Estimates for ideal, clean interfaces

According to estimated r2SCAN+rVV10, cubic NbC(100) deposited on trigonal Ta2C(0001) has a separation work of 4.3 J m-2.

At the estimated r2SCAN+rVV10 level, orthorhombic Ru5Si3(100) deposited on orthorhombic ZnCl2(110) (remark: this method failed a lab check: work of separation) shows a separation work of 1.1 J m-2.

At the estimated r2SCAN+rVV10 level, tetragonal Nb3Si2(110) deposited on tetragonal InGaP2(100) [zincblende (110)] (remark: this method failed a lab check: work of separation) shows a separation work of 3 J m-2.

According to estimated r2SCAN+rVV10, I-43d Y2C3(110) on Pm-3m ScPd3(110) has a separation work of 3.4 J m-2.

At the estimated r2SCAN+rVV10 level, tetragonal Hf2Ge(101) deposited on body-centered cubic Mo(110) shows a separation work of 4.3 J m-2.

At the estimated r2SCAN+rVV10 level, Im-3m W(111) on P41212 TeO2(110) (remark: this method failed a lab check: work of separation) shows a separation work of 3 J m-2.

At the estimated r2SCAN+rVV10 level, Pnma GaO2H(100) on F-43m SiC(110) shows a separation work of 4 J m-2.

According to estimated r2SCAN+rVV10, Pm-3m TmIn3(100) on Fm-3m SrO(100) (remark: this method failed a lab check: work of separation) has a separation work of 0.8 J m-2.